Estimates from a network trained on simulations for possibly hypothetical materials (not first-principles results):

With ML-r2SCAN+rVV10, we obtain for Cs₂Sc₂PaTe₆ (space group P-6) an estimated band gap of 0.57 eV.
With ML-DFT (r2SCAN), we obtain for Ce₂MgSi₂ (space group P4/mbm) an estimated band gap of 0.00 eV.
Calculations on Ta5Se2 (space group I4/mmm) with ML-optB86b-vdW yield an estimated band gap of 0.00 eV.
Calculations on RuSiAg₂ (space group P4₂nm) with ML-r2SCAN+rVV10 yield an estimated band gap of 0.00 eV.
With ML-DFT (r2SCAN), we obtain for TiAlVIn21Co10 (space group P21/m) an estimated band gap of 0.00 eV.
Calculations on AgCuMnSe₃ (space group Cc) with ML-DFT (r2SCAN) yield an estimated band gap of 0.00 eV.
With ML-DFT (r2SCAN), we obtain for ZrNbMo₂ (space group P4/mmm) an estimated band gap of 0.00 eV.
With ML-DFT (r2SCAN), we obtain for Li₂Ca₆SnS₆ (space group Pmn2₁) an estimated band gap of 0.56 eV.